Values estimated by a neural network for materials that may not exist.

1L-h-BN on a TiN (110) electrode
functional: ML-r²SCAN+rVV10 with HSE06 band edges
remark: this method failed a lab check
n-type Schottky barrier: 1.42 eV

1L-BiOBr on an As (0001) electrode
functional: ML-r²SCAN+rVV10 with HSE06 band edges
remark: this method failed a lab check
n-type Schottky barrier: -0.14 eV

1L-ZrS2 on a TiSe2 electrode
functional: ML-r²SCAN+rVV10 with HSE06 band edges
remark: this method failed a lab check
n-type Schottky barrier: 0.48 eV

1L-WS2 on a Ru (11-20) electrode
functional: ML-r²SCAN+rVV10 with HSE06 band edges
remark: this method failed a lab check
n-type Schottky barrier: 0.93 eV

1L-ZrS2 on a TaN (110) electrode
functional: ML-r²SCAN+rVV10 with HSE06 band edges
remark: this method failed a lab check
n-type Schottky barrier: 0.40 eV

monolayer PtSe2 on NiSi2(111)
functional: ML-r²SCAN+rVV10 with HSE06 band edges
remark: this method failed a lab check
n-type Schottky barrier: 0.81 eV

monolayer GaSe on Ta(110)
functional: ML-r²SCAN+rVV10 with HSE06 band edges
remark: this method failed a lab check
n-type Schottky barrier: 1.61 eV

1L-BiOI on a Pd (100) electrode
functional: ML-r²SCAN+rVV10 with HSE06 band edges
remark: this method failed a lab check
n-type Schottky barrier: -0.24 eV

1L-α-In2Se3 (octahedral In down) on a TiN (100) electrode
functional: ML-r²SCAN+rVV10 with HSE06 band edges
remark: this method failed a lab check
n-type Schottky barrier: -0.55 eV

1L-SnS on a graphite electrode
functional: ML-r²SCAN+rVV10 with HSE06 band edges
remark: this method failed a lab check
n-type Schottky barrier: 1.65 eV

1L-Bi2Se3 on a Td-MoTe2 electrode
functional: ML-r²SCAN+rVV10 with HSE06 band edges
remark: this method failed a lab check
n-type Schottky barrier: -0.47 eV

1L-antimonene on a Pb (111) electrode
functional: ML-r²SCAN+rVV10 with HSE06 band edges
remark: this method failed a lab check
n-type Schottky barrier: 0.64 eV